Values estimated by a neural network for real and hypothetical materials:

YAgThTe4 in P2/m, diffusion of interstitial tellurium, path: the easiest by ML-r2SCAN+rVV10 on a learned potential's paths → E_m 0.6 eV
Ca4IrO6 in R-3c, calcium vacancy hopping, path: the easiest by ML-r2SCAN on a learned potential's paths → E_m 1.3 eV
Zn(NO3)2 in P21/c, Zn migration by the vacancy mechanism, charge: 2, path: the easiest by ML-HSE06 on a learned potential's paths → E_m 1.2 eV
ZnP2 in P21/c, zinc vacancy hopping, path: the easiest by ML-r2SCAN on a learned potential's paths → E_m 1.5 eV
Co3(PO4)2 in P21/c, cobalt vacancy hopping, ion charge: 2, path: the easiest by ML-r2SCAN+U on a learned potential's paths → E_m 1.2 eV
Bi2TeS2 in P4/nmm, Bi migration by the vacancy mechanism, charge: 3, path: the easiest by ML-r2SCAN+rVV10 on a learned potential's paths → E_m 0.9 eV
BaNi2Sc(PO4)3 in Imma, Ba migration by the interstitial mechanism, charge: 2, path: the easiest by ML-r2SCAN+U on a learned potential's paths → E_m 1.6 eV
BaTbAgTe3 in Cmcm, Ag migration by the interstitial mechanism, charge: 1, path: the easiest by ML-HSE06 on a learned potential's paths → E_m 0.7 eV
PuP2IO8 in C2/m, iodine vacancy hopping, ion charge: 2, path: the easiest by ML-r2SCAN on a learned potential's paths → E_m 1.3 eV
K6OS2 in P-62m, sulfur vacancy hopping, ion charge: 3, path: the easiest by ML-r2SCAN on a learned potential's paths → E_m 1.2 eV
BaScBSe4 in P21/m, scandium vacancy hopping, ion charge: 1, path: the easiest by ML-HSE06 on a learned potential's paths → E_m 1.2 eV
Cu2InAlS4 in I-4, diffusion of interstitial copper, ion charge: 1, path: the easiest by ML-HSE06 on a learned potential's paths → E_m 0.1 eV
Li2Mg2Te3 in Cmcm, Te migration by the interstitial mechanism, path: the easiest by ML-HSE06 on a learned potential's paths → E_m 0.4 eV
BaO in Fm-3m, diffusion of interstitial barium, ion charge: 2, path: the easiest by ML-HSE06 on a learned potential's paths → E_m 0.2 eV
LiVS2 in P31m, diffusion of interstitial lithium, ion charge: 2, path: the easiest by ML-HSE06 on a learned potential's paths → E_m 0.3 eV
ThSc3Sb4 in Cmmm, Th migration by the interstitial mechanism, charge: 3, path: the easiest by ML-r2SCAN+rVV10 on a learned potential's paths → E_m 1.0 eV